Estimated by a model fitted to DFT

| compound | symmetry | system | functional | remark | result |
|---|---|---|---|---|---|
| MgO | - | interstitial Ni in charge state +1, rock-salt | estimated r2SCAN | - | energy barrier for diffusion (excluding formation) 0.26 eV |
| wurtzite ZnO | - | Ag on Zn's site next to a vacancy of Zn | ML-estimated HSE06 | - | binding energy for Ag_Zn(0) + v_Zn(-2) → Ag_Zn–v_Zn(-2) 0.56 eV |
| wurtzite GaN | P63mc | single Y atom replacing Ga and a single Al atom replacing Ga on neighbouring sites | surrogate HSE06 | - | binding energy (positive if they attract) (Al_Ga(0) + Y_Ga(0) → Al_Ga–Y_Ga(0)) 0.03 eV |
| 4H-SiC | P63mc | Ga replacing a C atom next to a Si_C substitution | surrogate HSE06 | - | association energy for Ga_C(-1) + Si_C(0) → Ga_C–Si_C(-1) -0.15 eV |
| crystalline InGaZnO4, with Ga and Zn ordered in rows | - | nearest-neighbour pair of Be at a site normally held by Zn and the Hf_In substitutional defect | surrogate HSE06 | shallow levels aren't counted | E(+2/+1) − E_VBM 0.05 eV |
| diamond cubic Si | Fd-3m | vanadium (V, which isn't a vacancy) on Si's site next to interstitial Fe | surrogate HSE06 | - | pair binding energy (vanadium_Si× + Feᵢ• -> (vanadium_Si–Feᵢ)•, positive means attraction) 0.71 eV |
| α-quartz SiO2 | - | Fe_i-O_i complex | ML-HSE06 | - | pair binding energy for a Fermi level at the conduction band's bottom 0.57 eV |
| ZnTe | F-43m | single Y atom replacing Zn in the first coordination shell of N at a site normally held by Te | estimated HSE06 | - | binding energy, neutral complex from neutral partners 3.09 eV |
| monoclinic HfO2 | - | carbon at an oxygen site next to tungsten substituting for hafnium | surrogate HSE06 | - | binding energy (Fermi level at mid-gap) 2.51 eV |
| beta-Ga2O3 | - | Mn_Ga-Na_Ga pair | estimated HSE06 | shallow levels aren't counted | energy of the -1/-2 transition below the conduction band bottom 1.58 eV |
| Al | - | Br_Al + V_Al complex, fcc | ML-r2SCAN | - | migration energy 0.91 eV |
| zinc-blende GaP | F-43m | F_P-N_P complex | ML-predicted HSE06 | - | neutral-state association energy 0.43 eV |
| monoclinic ZrO2 | - | nearest-neighbour configuration of a single Ta atom replacing Zr and the Al_Zr substitutional defect | ML-predicted HSE06 | - | reaction energy gain for Al_Zr(0) + Ta_Zr(+1) → Al_Zr–Ta_Zr(+1) 0.14 eV |
| zinc-blende BAs | - | interstitial Cr atoms, q = +2 | ML-estimated HSE06 | - | kinetic barrier to long-range diffusion 2.04 eV |
| zinc-blende SiGe | F-43m | Ag_Si-N_i complex, an ordered alloy | ML-HSE06 | shallow levels aren't counted | distance of the 0/-1 level below the conduction band 0.66 eV |
| wurtzite AlN | - | substitutional C on the Al sublattice paired with substitutional Y on the Al sublattice | surrogate HSE06 | - | equilibrium binding energy at the valence band's top 0.61 eV |
| BN | F-43m | Mn_B-Sn_B complex | ML-predicted HSE06 | - | binding energy of the complex formed via Mn_B(-1) + Sn_B(-1) → Mn_B–Sn_B(-2) 0.63 eV |
| ZrSiO4 | I41/amd | complex of C substituting for O and Ti substituting for Si | estimated HSE06 | shallow levels aren't counted | thermodynamic charge transition level (+4/+2) from the valence band 2.53 eV |
| β-Si3N4 | - | nearest-neighbour pair of La occupying one Si site and the Li-on-Si substitution | ML-estimated HSE06 | - | binding energy of the complex formed via La_Si(0) + Li_Si(-1) → La_Si–Li_Si(-1) 2.07 eV |
| bixbyite In2O3 | - | first-neighbour pair formed by an interstitial K atom and one Be atom in an interstitial position | estimated HSE06 | - | E_B (neutral) -0.53 eV |
| cadmium(II) telluride (CdTe) | - | pair made of a chlorine substitutional on tellurium and a vanadium interstitial | surrogate HSE06 | - | Eb (positive means attraction) for Cl_Te (q = +1) + vanadiumᵢ (q = 0) → (Cl_Te–vanadiumᵢ) (q = +1) 0.39 eV |
| rutile SnO2 | - | single Nb atom replacing Sn with one Nb atom in place of a host Sn atom as its nearest neighbour | ML-HSE06 | - | binding energy with pair and constituents neutral -0.18 eV |
| Hf0.5Zr0.5O2 in hafnia's polar orthorhombic form, with Hf and Zr in alternate (001) planes | - | complex of arsenic replacing an oxygen atom and calcium replacing a hafnium atom | estimated HSE06 | - | binding energy associated with As_O(+5) + Ca_Hf(-2) → As_O–Ca_Hf(+3) 2.45 eV |
| theta-Al2O3 | - | F_O-Ge_Al pair | ML-estimated HSE06 | - | complex binding energy for total charge -2 1.29 eV |